# Predictions of a model fitted to DFT (not calculations)

crystal & space group & theory & mean sound speed [km/s] \\
\hline
Cu₄Nb₃Se & C2/c, No. 15 & ML-r²SCAN+rVV10 & 2.7 \\
Ca₂MgTl₃Ga₁₂O₂₄ & Fmmm, No. 69 & ML-r²SCAN & 3.3 \\
TaIn₉Al₃ & C2/m, No. 12 & ML-r²SCAN & 1.8 \\
HfIr₂Rh & P4/mmm, No. 123 & ML-r²SCAN & 3.3 \\
Cu7Mn & Fm-3m & ML-r²SCAN & 2.8 \\
Sr₂Pt₄ScSi₃ & P4̄m2, No. 115 & ML-r²SCAN & 2.3 \\
Y₂CB₁₀ & Pbam, No. 55 & ML-r²SCAN & 6.2 \\
Sr₃ScZn₁₇Ge₄SbRh & P1, No. 1 & ML-r²SCAN & 2.5 \\
WMoSe₂S₂ & Pm, No. 6 & ML-r²SCAN+rVV10 & 2.5 \\
TiTeMoO₆ & Pc, No. 7 & ML-r²SCAN+U & 3.6 \\
Ga₂Fe₃Co₁₅Ge₅ & P6̄2m, No. 189 & ML-r²SCAN & 3.1 \\
Hf₂ZrAlAgSn & P4̄m2, No. 115 & ML-r²SCAN & 2.8 \\
Nb₉Ag₂Sn₈Pt₁₅ & Cm, No. 8 & ML-r²SCAN & 2.4 \\
Pt₅Ga & Cmmm, No. 65 & ML-r²SCAN & 2.1 \\
Mo₂O₂(VO₄)(V₂O₇) & P1̄, No. 2 & ML-r²SCAN+U & 3.6 \\
In₄BiTe₂ & C2/m, No. 12 & ML-r²SCAN+rVV10 & 1.4 \\
Nb₃SiMo₃P₉Se₅ & P2₁/m, No. 11 & ML-r²SCAN+rVV10 & 3.4 \\
SrNiPd₂In₄ & R3̄m, No. 166 & ML-r²SCAN & 2.1 \\
Ga₂Si₃Pd₃Rh₂ & R3̄, No. 148 & ML-r²SCAN & 2.9 \\
MnPt₅ & Cmmm, No. 65 & ML-r²SCAN & 2.4 \\
Ni3Ga8 & Pm-3m & ML-r²SCAN & 3.0 \\
TlCu₄F₅ & Imm2, No. 44 & ML-r²SCAN & 1.5 \\
ZrCo4Pt & F-43m & ML-r²SCAN & 2.6 \\
YGa5 & F-43m & ML-r²SCAN & 2.0 \\